Machine-learning estimates, not calculations

Task: estimate the ML-r2SCAN+rVV10 result for I4_1/a SrMoO4 (001)/I4_1/amd TiO2 (112).
Answer: W_sep 1.3 J/m²

Task: estimate the ML-r2SCAN+rVV10 result for R-3m B (10-11)/R-3 MgTiO3 (0001).
Answer: W_sep 2.68 J/m²